Machine-learning estimates, not calculations

| Compound | Method | Ideal work of separation [J/m²] |
|---|---|---|
| 1T'-MoTe₂ (001)/TiAlN₂ (110) [rock salt (100)] | surrogate r2SCAN+rVV10 | 0.82 |
| KSnAs (101̄0)/BiOI (001) | surrogate r2SCAN+rVV10 | 0.39 |
| Pm-3m ScPt(110) on Pmmn TaNi3(100) | surrogate r2SCAN+rVV10 | 3.68 |
| LaLuO₃ (001)/CuGaTe₂ (110) | surrogate r2SCAN+rVV10 | 1.19 |